These calculated values have been blurred a little, so none is exact

[approximate HSE06] In0.5Ga0.5As, with In and Ga in alternate (001) planes (the real alloy is mostly random), Be on the Ga sublattice paired with Be substituting for Ga at nearest-neighbour distance (remark: Be_Ga–Be_Ga(-2) can rearrange into a lower defect): pair binding energy for a Fermi level at the valence band's top = -0.67 eV
[approximate HSE06] Si-I, nearest-neighbour pair of the C_i defect and an interstitial O atom: binding energy of the neutral pair = 1.2 eV
[approximate HSE06] monoclinic Ga2O3, In_Ga-S_O complex: binding energy of the 0 complex = -0.46 eV
[approximate HSE06] polar orthorhombic HfO2, substitutional Sc on the Hf site with a single Si atom replacing Hf as its nearest neighbour: ε(-1/-2) above the valence band maximum = 5.41 eV
[approximate r2SCAN] ZrN (space group Fm-3m), Pd_Zr with a neighbouring V_Zr, rock-salt: migration enthalpy (in all three dimensions) = 2.64 eV
[approximate HSE06] alpha-GaN, H interstitial in the first coordination shell of the Ga monovacancy: binding energy of the +1 complex = 2.54 eV
[approximate HSE06] θ-Al2O3, fluorine substituting for oxygen paired with an oxygen vacancy: ε(0/-1) referenced to the valence band edge = 6.17 eV
[approximate HSE06] Hf0.5Zr0.5O2 in hafnia's polar orthorhombic form, with Hf and Zr in alternate (001) planes, Sr on Hf's site next to Sr on Hf's site (remark: the host may rearrange around Sr_Hf–Sr_Hf(0)): fixed-charge binding energy (q = 0) = 0.26 eV
[approximate HSE06] 4H-SiC, 1NN complex of substitutional As on the Si site with N substituting for C: stabilization energy of the pair in As_Si(+1) + N_C(+1) → As_Si–N_C(+2) = -0.85 eV
[approximate HSE06] β-Si3N4, single C atom replacing Si next to the C-on-N substitution: fixed-charge binding energy for C_N(+1) + C_Si(+1) + h⁺ → C_N–C_Si(+3) = 0.76 eV
[approximate HSE06] InGaZnO4 (space group P2/m), Al on Ga's site next to a vacancy of Ga, an ordered alloy (remark: the host may rearrange around Al_Ga–v_Ga(0); Al_Ga–v_Ga can rearrange into a lower defect; the host may rearrange around v_Ga(0); v_Ga can rearrange into a lower defect): binding energy (Fermi level at the valence band's top) = 0.05 eV
[approximate HSE06] A-La2O3, nearest-neighbour pair of the Zr-on-La substitution and one H atom in an interstitial position: stabilization energy of the pair in Zr_La(+1) + H_i(-1) → Zr_La–H_i(0) = 0.06 eV